Learned estimates of DFT results for known or invented materials (not first-principles results)

In0.625Ga0.375As/AlAs0.5P0.5 on InP(001) by ML-HSE06+SOC (remark: this method failed a lab check) -> valence band offset (In0.625Ga0.375As relative to AlAs0.5P0.5) 0.52 eV
MgS1−xSex (x = 0.5)/AlAs1−xPx (x = 0.375) heterojunction grown on GaAs(001) by ML-HSE06+SOC (remark: this method failed a lab check) -> valence band offset (MgS0.5Se0.5 relative to AlAs0.625P0.375) -1.54 eV
In0.75Ga0.25As/AlAs0.375Sb0.625 on GaAs(001) by ML-HSE06+SOC (remark: this method failed a lab check) -> valence band offset (In0.75Ga0.25As relative to AlAs0.375Sb0.625) -0.13 eV
In0.0625Al0.9375As/Al0.25Ga0.75As0.4375P0.5625 on InP(001) by ML-HSE06+SOC (remark: this method failed a lab check) -> valence band offset (In0.0625Al0.9375As relative to Al0.25Ga0.75As0.4375P0.5625) -0.30 eV